Machine-learning estimates for materials that may not exist:

ML-r2SCAN+rVV10 predicts that Be4HgTe4S [No. 160] has a hole mass of 0.46 m_e. ML-r2SCAN+rVV10 predicts that Cu3ZnO4 [P-43n] has a hole mass of 2.18 m_e. ML-r2SCAN+rVV10 gives sodium ruthenium chloride (NaRuCl6) [No. 166] a hole mass of 2.20 m_e. ML-r2SCAN+rVV10 gives vanadium sulfide (V2S9) [No. 2] a hole mass of 5.1 m_e. ML-DFT (r2SCAN) gives Gd3Y5O12 [P1] a hole mass of 7.0 m_e. ML-r2SCAN+U gives Sr2MgFe2Mo3P4O22 [P-1] a hole mass of 15.7 m_e. ML-DFT (r2SCAN) predicts that AgPbSbSe3 [No. 11] has a hole mass of 0.52 m_e. ML-DFT (r2SCAN) gives calcium mercury gallium fluoride (Ca2HgGaF8) [No. 65] a hole mass of 7.4 m_e. ML-DFT (r2SCAN) predicts that K2UHfO6 [Fm-3m] has a hole mass of 1.86 m_e. ML-r2SCAN+rVV10 predicts that Ge10H4O2S4 [No. 2] has a hole mass of 0.78 m_e. ML-r2SCAN+rVV10, without spin-orbit coupling, averaged at 300 K, over all directions predicts that WAcLa2O6Cl3 [No. 11] has a mean hole mass of 2.77 mₑ. ML-DFT (r2SCAN) predicts that lanthanum magnesium arsenide (LaMg3As3) [No. 65] has a hole mass of 0.58 m_e.